# ML estimates for real and hypothetical materials

With ML-r²SCAN, we obtain for (Nd,W)O_x-inserted amorphous SiO₂/HfO₂ (inserted cations: 50% Nd, 50% W) (remark: a learned potential made the glass; this method failed a lab check; the HfO2 is largely crystalline) a ΔV_th of -0.352 V.

Calculations on the (112) surface of Mg3Pt2Ge3 in Cmcm with ML-RPBE yield a RPBE-calculated hydrogen adsorption energy ΔE_H* of -0.04 eV.